Estimated by a model fitted to DFT

Fm-3m HfN(100) on C2/c Ba2ZnO3(001); ML-predicted r2SCAN+rVV10 (remark: this method failed a lab check: work of separation); work of separation 1.62 J/m²
CsCl-type ErMg(110) deposited on cubic VH2(110); ML-predicted r2SCAN+rVV10; work of separation 2.61 J/m²
B2 TbZn(100) deposited on cubic GaP(100); ML-predicted r2SCAN+rVV10 (remark: this method failed a lab check: work of separation); work of separation 3.29 J/m²
body-centered tetragonal Pa(110) deposited on hexagonal Zr5Al3C(10-10); ML-predicted r2SCAN+rVV10; work of separation 3 J/m²
B1 HoS(100) deposited on rhombohedral Sr2NI(11-20); ML-predicted r2SCAN+rVV10 (remark: this method failed a lab check: work of separation); work of separation 0.85 J/m²
hexagonal Nb2GaC(0001) deposited on cubic MgAu(100); ML-predicted r2SCAN+rVV10; work of separation 3.29 J/m²
Pa-3 PdAs2(100) on P-6m2 NbN(10-10); ML-predicted r2SCAN+rVV10; work of separation 1.12 J/m²
rhombohedral GeSb2Te4(0001) deposited on orthorhombic AgCu2PS4(010); ML-predicted r2SCAN+rVV10; work of separation 0.32 J/m²
C11b TaNi2(112) deposited on monoclinic Pt5Se4(001); ML-predicted r2SCAN+rVV10; work of separation 2.72 J/m²
hexagonal LiPd(0001) deposited on face-centered cubic Pb(110); ML-predicted r2SCAN+rVV10; work of separation 2.03 J/m²
tetragonal Sn(110) deposited on hexagonal Zr(10-10); ML-predicted r2SCAN+rVV10; work of separation 2.88 J/m²
tetragonal Cu2CdSiTe4(001) deposited on trigonal BaZnO2(01-12); ML-predicted r2SCAN+rVV10; work of separation 0.9 J/m²
α-Ti3AlC2(0001) deposited on cubic KMnF3(111); ML-predicted r2SCAN+rVV10 (remark: this method failed a lab check: work of separation); work of separation 2.61 J/m²
orthorhombic Pt2Ge3(001) deposited on hexagonal Be(10-10); ML-predicted r2SCAN+rVV10; work of separation 2.64 J/m²
Cr(110) on RuSi(110) (caesium chloride structure); ML-predicted r2SCAN+rVV10 (remark: this method has passed no lab check, and failed one on pairs that react); work of separation 4.48 J/m²
orthorhombic IrGe(001) deposited on orthorhombic Cu2GeTe3(121); ML-predicted r2SCAN+rVV10; work of separation 1.42 J/m²
W(110) on B-terminated ZrB2(0001) (aluminium diboride structure); ML-predicted r2SCAN+rVV10 (remark: this method has passed no lab check, and failed one on pairs that react); work of separation 6.11 J/m²
tetragonal NbPd3(101) deposited on orthorhombic GdScO3(110); ML-predicted r2SCAN+rVV10 (remark: this method failed a lab check: work of separation); work of separation 2.51 J/m²
rhombohedral Sb(0001) deposited on cubic Ir(110); ML-predicted r2SCAN+rVV10; work of separation 2.54 J/m²
Pm-3m ScAl3(111) on R-3m Ba3V2O8(0001); ML-predicted r2SCAN+rVV10 (remark: this method failed a lab check: work of separation); work of separation 0.69 J/m²
hexagonal AuSn(10-11) deposited on cubic LaMg2(100); ML-predicted r2SCAN+rVV10; work of separation 2.68 J/m²
F-43m ZnSe(110) on Fm-3m K2SnCl6(110); ML-predicted r2SCAN+rVV10; work of separation 0.2 J/m²
Fm-3m ScS(100) on I4/mcm Ba3TiS5(001); ML-predicted r2SCAN+rVV10 (remark: this method failed a lab check: work of separation); work of separation 0.61 J/m²
Pm-3m LaSn3(100) on P6/mmm YB2(10-10); ML-predicted r2SCAN+rVV10; work of separation 3.13 J/m²
monoclinic Ta2Se3(10-1) deposited on rhombohedral Th3N4(0001); ML-predicted r2SCAN+rVV10 (remark: this method failed a lab check: work of separation); work of separation 0.75 J/m²
tetragonal Hf3Si2(110) deposited on cubic ZnTe(110); ML-predicted r2SCAN+rVV10 (remark: this method failed a lab check: work of separation); work of separation 2.11 J/m²
orthorhombic AlGaN2(010) [wurtzite (10-10)] deposited on wurtzite-stannite Cu2CdSiS4(110); ML-predicted r2SCAN+rVV10; work of separation 0.81 J/m²
I4/mcm CuAl2(211) on R-3m KLaO2(0001); ML-predicted r2SCAN+rVV10 (remark: this method failed a lab check: work of separation); work of separation 0.5 J/m²
body-centered cubic Li(110) deposited on rhombohedral KYS2(10-14); ML-predicted r2SCAN+rVV10 (remark: this method failed a lab check: work of separation); work of separation 0.55 J/m²
L12 ScRh3(110) deposited on pyrite-type PdSb2(110); ML-predicted r2SCAN+rVV10; work of separation 3.7 J/m²
Pt(111) on TaN-ended TaN(10−11) (tungsten carbide structure); ML-predicted r2SCAN+rVV10 (remark: this method has passed no lab check, and failed one on pairs that react); work of separation 3.7 J/m²
Ce(111) on NiSi(210) (MnP structure); ML-predicted r2SCAN+rVV10 (remark: this method has passed no lab check, and failed one on pairs that react); work of separation 3.33 J/m²